Output of a DFT surrogate (not calculations):

crystal, symmetry, system, method, remark, result
Ba6SnNb4O18, R-3m, "N(O) center, defect formation energy minimized over growth conditions", ML-r²SCAN with HSE06 band edges, further charges may be stable, formation energy with Fermi level in mid gap 2.2 eV
CaNi4Sn2, P42/mnm, -, ML-r2SCAN meta-GGA, -, bulk modulus 116 GPa
InAs/Hg0.6875Mg0.3125Se0.8125Te0.1875 on GaSb(001), -, -, ML-HSE06 + spin-orbit coupling, this method failed a lab check, hole barrier from the first layer into the second 0.3 eV
La4Pd2O7S3, I41/amd, -, ML-r2SCAN meta-GGA, -, hole mass 1.8 m_e